Neural-network predictions for known or invented materials (not simulated directly)

Task: estimate the ML-DFT (r2SCAN) result for a-HfSiO4 covered by crystalline Mo3Zn (remark: a learned potential made the glass).
Answer: rigid work of separation 1.46 J/m^2

Q: What does ML-DFT (r2SCAN) give for a-ZrO2 covered by Pt3Sc (remark: a learned potential made the glass)?
A: The rigid work of separation is 2.62 J/m^2.